amorphous Sn13Se49Te38; ML-r2SCAN+rVV10 (remark: a learned potential made the glass); Young's modulus 17.5 GPa
non-crystalline Al₀.₆₃Ba₀.₃₇OxNy (N/(N+O) = 0.46); ML-r2SCAN+rVV10 (remark: a learned potential made the glass); Young's modulus 85 GPa
a-Ga₈₆La₈Mo₆; ML-DFT-r2SCAN (remark: a learned potential made the glass; the modulus is about 15% above a fully relaxed glass's); Young's modulus 74 GPa
non-crystalline Si₀.₆₈Sr₀.₃P₀.₀₂O₁.₇₁; ML-r2SCAN+rVV10 (remark: a learned potential made the glass); Young's modulus 61 GPa
amorphous In76Zn24 oxide; ML-r2SCAN+rVV10 (remark: a learned potential made the glass); Young's modulus 106 GPa
non-crystalline Si₀.₅₅B₀.₄₅OxNy (N/(N+O) = 0.33); ML-r2SCAN+rVV10 (remark: a learned potential made the glass); Young's modulus 83 GPa
non-crystalline Si₀.₆₈In₀.₃₂O₁.₈₄; ML-r2SCAN+rVV10 (remark: a learned potential made the glass); Young's modulus 71 GPa
non-crystalline As₃₄Sb₁₄Zr₅₂; ML-r2SCAN+rVV10 (remark: a learned potential made the glass); Young's modulus 91 GPa
amorphous Ge30In9Te37Se24; ML-r2SCAN+rVV10 (remark: a learned potential made the glass); Young's modulus 24.3 GPa
non-crystalline Ta₀.₄La₀.₃₈Ti₀.₂₂O₂.₀₁; ML-r2SCAN+rVV10 (remark: a learned potential made the glass); Young's modulus 90 GPa
non-crystalline Zr₀.₆₄Al₀.₃₆O₁.₈₂; ML-r2SCAN+rVV10 (remark: a learned potential made the glass); Young's modulus 145 GPa
non-crystalline As₄₄Pb₂₃Te₃₃; ML-r2SCAN+rVV10 (remark: a learned potential made the glass); Young's modulus 23.8 GPa
non-crystalline Al₀.₄₅Ti₀.₄Ta₀.₁₅O₁.₈₅; ML-r2SCAN+rVV10 (remark: a learned potential made the glass); Young's modulus 131 GPa
a-Al₂₆Si₂₄Ta₅₀; ML-DFT-r2SCAN (remark: a learned potential made the glass; the modulus is about 15% above a fully relaxed glass's); Young's modulus 183 GPa
non-crystalline Zr₀.₅₁Mg₀.₄Ti₀.₀₉O₁.₆; ML-r2SCAN+rVV10 (remark: a learned potential made the glass); Young's modulus 133 GPa
amorphous Al69N18H13 at 2.011 g/cm³; ML-r2SCAN+rVV10 (remark: a learned potential made the glass); Young's modulus 97 GPa